Estimated by a model fitted to DFT

We ran surrogate HSE06 hybrid DFT on Si on In's site next to a vacancy of O in InGaZnO4 in P2/m (an ordered alloy) and found that its binding energy E_b for Fermi level at the valence band maximum (> 0 is attractive) is 0.07 eV.
We ran ML-estimated HSE06 hybrid DFT on a defect pair of a substitutional P impurity at the N site and a N-on-Al antisite in AlN and found that its binding energy E_b for N_{Al}²⁺ + P_{N}⁰ -> (N_{Al}–P_{N})²⁺ (> 0 is attractive) is 2.61 eV.
When a defect pair of an interstitial Mn atom and interstitial C in 4H-CSi is calculated with ML-estimated HSE06 hybrid DFT, the binding energy E_b for neutral pair from neutral constituents (> 0 is attractive) is 2.73 eV.
When Ni on C's site next to interstitial F in C in Fd-3m is calculated with ML-HSE06 hybrid DFT, the binding energy E_b for Ni_{C}⁺ + F_{i}⁻ + h⁺ -> (Ni_{C}–F_{i})⁺ (> 0 is attractive) is 2.67 eV.
When Ge on Si's site next to P on O's site in α-quartz SiO2 in P3221 is calculated with surrogate HSE06 hybrid DFT, the binding energy E_b for Fermi level at the conduction band minimum (> 0 is attractive) is 0.5 eV.
We ran estimated HSE06 hybrid DFT on a defect pair of a substitutional Zr impurity at the Ga site and a substitutional Al impurity at the Ga site in GaN and found that its binding energy E_b for neutral pair from neutral constituents (> 0 is attractive) is 0.01 eV.
We ran estimated HSE06 hybrid DFT on Li on Si's site next to interstitial Na in diamond cubic Si in Fd-3m and found that its binding energy E_b for Li_{Si}⁻ + Na_{i}⁺ -> (Li_{Si}–Na_{i})⁰ (> 0 is attractive) is 0.84 eV.
When a defect pair of an interstitial Cr atom and Zn at a substitutional site in Ge is calculated with ML-predicted HSE06 hybrid DFT, the binding energy E_b for neutral pair from neutral constituents (> 0 is attractive) is 2.3 eV.
We ran estimated HSE06 hybrid DFT on a defect pair of a Ga vacancy defect and a substitutional Ag impurity at the Ga site in AsGa and found that its binding energy E_b for Fermi level at the conduction band minimum (> 0 is attractive) is -1.2 eV.
We ran ML-HSE06 hybrid DFT on a defect pair of an interstitial N atom and a substitutional Li impurity at the Ga site in β-Ga2O3 and found that its binding energy E_b for Li_{Ga}⁰ + N_{i}²⁺ -> (Li_{Ga}–N_{i})²⁺ (> 0 is attractive) is 2.07 eV.
When a defect pair of interstitial O and a substitutional Na impurity at the Hf site in monoclinic HfO2 is calculated with estimated HSE06 hybrid DFT, the binding energy E_b for neutral pair from neutral constituents (> 0 is attractive) is 1.84 eV.
When a defect pair of a Zr vacancy defect and a substitutional La impurity at the Zr site in baddeleyite (O2Zr) is calculated with estimated HSE06 hybrid DFT, the binding energy E_b for La_{Zr}⁻ + v_{Zr}⁴⁻ -> (La_{Zr}–v_{Zr})⁵⁻ (> 0 is attractive) is -0.16 eV.
When a defect pair of a Si vacancy defect and a substitutional Hf impurity at the Si site in N2OSi2 in Cmc2_1 is calculated with surrogate HSE06 hybrid DFT, the binding energy E_b for Hf_{Si}⁰ + v_{Si}³⁻ -> (Hf_{Si}–v_{Si})³⁻ (> 0 is attractive) is 1.26 eV.
We ran ML-predicted HSE06 hybrid DFT on a defect pair of a substitutional La impurity at the Zn site and a substitutional C impurity at the Zn site in zinc-blende SZn and found that its binding energy E_b for neutral pair from neutral constituents (> 0 is attractive) is 1.56 eV.
When a vacancy of Zr next to interstitial Li in HfZrO4 in Pc (an ordered alloy) is calculated with ML-HSE06 hybrid DFT, the binding energy E_b for v_{Zr}⁰ + Li_{i}⁺ -> (v_{Zr}–Li_{i})⁺ (> 0 is attractive) is 1.71 eV.
When a defect pair of an interstitial Fe atom and a substitutional Ga impurity at the In site in bixbyite In2O3 is calculated with estimated HSE06 hybrid DFT, the binding energy E_b for Fermi level in the middle of the gap (> 0 is attractive) is 0.48 eV.